Values estimated by a neural network for materials that may not exist (not simulated directly):

Q: What does ML-r2SCAN with HSE06's shift give for amorphous Si0.56B0.4K0.04O1.74 (remark: a learned potential made the glass; this method failed a lab check)?
A: The estimated optical gap E_opt from Tauc extrapolation is 8.0 eV.

Task: estimate the ML-r2SCAN with HSE06's shift result for amorphous Zn0.42Ge0.37Sn0.21O1.58 (remark: a learned potential made the glass; this method failed a lab check).
Answer: estimated optical gap E_opt from Tauc extrapolation 2.9 eV

Q: What does ML-r2SCAN with HSE06's shift give for amorphous Ba0.53Y0.47O1.235 (remark: a learned potential made the glass; this method failed a lab check)?
A: The estimated optical gap E_opt from Tauc extrapolation is 4.2 eV.

Q: What does ML-r2SCAN with HSE06's shift give for amorphous As31Ge43Se26 (remark: a learned potential made the glass; this method failed a lab check)?
A: The estimated optical gap E_opt from Tauc extrapolation is 0.6 eV.